I4/mmm WSi2(001) on Cmc21 Cs2Se3(010) was studied in ML-r²SCAN+rVV10 with HSE06 band edges (remark: this method failed a lab check), where its n-type barrier height equals 0.6 eV.

Within ML-r²SCAN+rVV10 with HSE06 band edges, rhombohedral Bi₄Se₃(0001) on a layered LiNbO₂(0001) substrate (remark: this method failed a lab check) is found to have an n-type barrier height of 2.3 eV.

Pm-3m LuPd(100) on R-3m BaSiF6(10-10) was studied in ML-r²SCAN+rVV10 with HSE06 band edges (remark: this method failed a lab check), where its n-type barrier height equals 2.5 eV.

bct In(001) on a tetragonal SrTiN₂(001) substrate was studied in ML-r²SCAN+rVV10 with HSE06 band edges (remark: this method failed a lab check), where its n-type barrier height equals 0.4 eV.

cubic TiRu(110) on a cubic CdF₂(110) substrate was studied in ML-r²SCAN+rVV10 with HSE06 band edges (remark: this method failed a lab check), where its n-type barrier height equals 0.0 eV.

Within ML-r²SCAN+rVV10 with HSE06 band edges, trigonal Ni₂In₃(0001) on a hexagonal AgCoO₂(0001) substrate (remark: this method failed a lab check) is found to have an n-type barrier height of 1.4 eV.

Within ML-r²SCAN+rVV10 with HSE06 band edges, cubic LuPd(100) on a rhombohedral CdCl₂(0001) substrate (remark: this method failed a lab check) is found to have an n-type barrier height of 0.4 eV.

Within ML-r²SCAN+rVV10 with HSE06 band edges, L12 VRh₃(110) on a cubic GaSb(110) substrate, coincidence cell 2 (remark: this method failed a lab check) is found to have an n-type barrier height of 0.5 eV.

Within ML-r²SCAN+rVV10 with HSE06 band edges, hexagonal NdGa₂(101̄2) on an orthorhombic SiS₂(010) substrate (remark: this method failed a lab check; 4f levels left out) is found to have an n-type barrier height of 1.0 eV.

Within ML-r²SCAN+rVV10 with HSE06 band edges, cubic CoSi(110) on a trigonal GeO₂(101̄1) substrate (remark: this method failed a lab check) is found to have an n-type barrier height of 1.0 eV.

hexagonal SrAg₅(0001) on a cubic Mg₂Ge(111) substrate was studied in ML-r²SCAN+rVV10 with HSE06 band edges (remark: this method failed a lab check), where its n-type barrier height equals 0.1 eV.

Within ML-r²SCAN+rVV10 with HSE06 band edges, I4/mcm W2B(001) on R-3m Sb2Te3(0001) (remark: this method failed a lab check) is found to have an n-type barrier height of -0.2 eV.

tetragonal HfSiS(001) on an anti-K2NiF4-type Ca₄Bi₂O(001) substrate was studied in ML-r²SCAN+rVV10 with HSE06 band edges (remark: this method failed a lab check), where its n-type barrier height equals 1.4 eV.

Within ML-r²SCAN+rVV10 with HSE06 band edges, Fe2P-type Pd₂Si(0001) on a monoclinic BiSe₂(100) substrate (remark: this method failed a lab check) is found to have an n-type barrier height of 0.4 eV.

Within ML-r²SCAN+rVV10 with HSE06 band edges, Pm-3m ZrIr3(100) on Fd-3m MgRh2O4(100) (remark: this method failed a lab check) is found to have an n-type barrier height of 1.7 eV.

Within ML-r²SCAN+rVV10 with HSE06 band edges, cubic Ti₂C(110) on an orthorhombic SrHfO₃(001) substrate (remark: this method failed a lab check) is found to have an n-type barrier height of 1.4 eV.